Output of a DFT surrogate.

[ML-r²SCAN+U] MnRu3Sb2(PO4)6 in P1, no. 1: net moment = 0.066 μB per atom
[ML-rev-vdW-DF2] Ca2Zn2Hg in P4/mbm, no. 127: net moment = 0.000 μB per atom